Learned estimates of DFT results for possibly hypothetical materials

Ba9AgBi4P4Se2N (P4mm) | ML-HSE06 hybrid DFT | predicted bandgap: 0.0 eV
Cu2CdSiTe2Se2 (Fmm2), vanadium incorporated on the Cu sublattice | ML-r2SCAN+rVV10 with HSE06 band edges (remark: further charges may be stable) | (0/+) thermodynamic transition level above the valence band edge: 1.1 eV
yttrium niobate (P2/c), Nb self-interstitial (Nb_i) | ML-DD-RSH-CAM (remark: further charges may be stable) | (−/0) thermodynamic transition level above the valence band edge: 4.9 eV
interface of ZnS0.0625Se0.875Te0.0625 with In0.5Al0.5As0.125P0.875, coherently strained to (001)-oriented GaSb | ML-HSE06 + spin-orbit coupling (remark: this method failed a lab check) | barrier height for holes going from the first layer to the second layer: -0.1 eV
PdCu6 (Pm-3m), neutral missing Pd atom (v_Pd), Pd-rich limit | ML-r2SCAN meta-GGA | E_form: 1.8 eV
Mg2HgZnS4 (I-42m) | ML-HSE06 hybrid DFT | predicted bandgap: 2.8 eV
MnGa2O5 (Cmcm) | ML-HSE06 hybrid DFT | predicted bandgap: 3.0 eV
K3Te5Mo2Pd3 (P-3m1) | ML-r2SCAN meta-GGA | enthalpy of formation: -0.6 eV/atom
amorphous Si70Ta15Al15 oxide | ML-r2SCAN with HSE06's shift (remark: a learned potential made the glass; this method failed a lab check) | predicted band gap energy by the Tauc method: 5.4 eV
V2Mo2O11 (R-3m) | ML-r2SCAN+U | K_0: 52 GPa
Ti2Ir2Al (I4/mmm) | ML-r2SCAN meta-GGA | K_0: 206 GPa
Pt2Ga2Bi (I4/mmm) | ML-r2SCAN meta-GGA | plasma energy ħω_p: 6.3 eV
HfCo3B2 (R-3m) | ML-r2SCAN meta-GGA | K_0: 267 GPa
PdBi2/BiOI monolayer junction | ML-r2SCAN+rVV10 | work of separation without relaxation: 0.3 J/m^2
AgBSe2 (P-1) | ML-r2SCAN+rVV10 | effective hole mass: 0.9 m0
I4/mcm Ta2B(001) on I4/mmm CaO2(001) | ML-r2SCAN+rVV10 (remark: this method failed a lab check) | separation work: 7.0 J/m^2
TaW4C5 (Amm2) | ML-r2SCAN meta-GGA | plasma energy ħω_p: 3.5 eV
bilayer Cr3S4 | ML-r2SCAN+rVV10 (remark: this method failed a lab check) | interfacial work of separation: 0.37 J/m^2
amorphous TeO2-Ta2O5 (25.8 mol% Ta2O5, balance TeO2) | ML-r2SCAN+rVV10 (remark: a learned potential made the glass) | mass density (ρ): 6.3 g/cm³
barium zinc tantalate (Cm), As incorporated on the Zn sublattice (As_Zn) | ML-r2SCAN with HSE06 band edges (remark: further charges may be stable) | (0/+) thermodynamic transition level above the valence band edge: 4.0 eV
MgInAlS4 (I-4), neutral missing Al atom (v_Al), Al-rich limit | ML-r2SCAN+rVV10 | E_form: 6.3 eV
Cs10Na21Ag6Ge2As15 (Cc) | ML-r2SCAN meta-GGA | K_0: 21 GPa
Y6Mg2Zn (Immm) | ML-DFT (PBEsol) | predicted bandgap: 0.0 eV
CdP2(100) on a rhombohedral LaAlO3(0001) substrate | ML-r2SCAN+rVV10 (remark: this method failed a lab check) | separation work: 0.8 J/m^2
Tl(0001)/β-YF3-type YF3(111) interface | ML-r2SCAN+rVV10 (remark: this method failed a lab check) | ideal work of separation (W_sep): 0.3 J/m^2
C16H12N2O2 (P-1), O vacancy | ML-HSE06 hybrid DFT (remark: further charges may be stable) | (0/+) thermodynamic transition level above the valence band edge: 0.8 eV
amorphous Ti52W33Hf15 oxide | ML-r2SCAN meta-GGA (remark: a learned potential made the glass) | static k value: 19
Nd2PoSe2 (P-3m1) | ML-r2SCAN+rVV10 (remark: without LO-TO splitting) | highest Γ-point phonon frequency: 172 cm⁻¹
amorphous Sc0.8Ta0.2O1.7 on Si | ML-r2SCAN with hybrid band edges (remark: a learned potential made the glass; this method failed a lab check) | ΔE_c (insulator relative to the semiconductor): 1.3 eV
H-terminated diamond(110)/IrSn2 interface | ML-r2SCAN meta-GGA | energy per unit interface area: 0.0 J/m^2
bilayer Mo6AgS6 | ML-r2SCAN+rVV10 (remark: this method failed a lab check) | interfacial work of separation: 0.38 J/m^2
SrNbO3(010)/RuAs2(010) contact | ML-r2SCAN+rVV10 with HSE06 band edges (remark: this method failed a lab check) | n-type SBH: 0.0 eV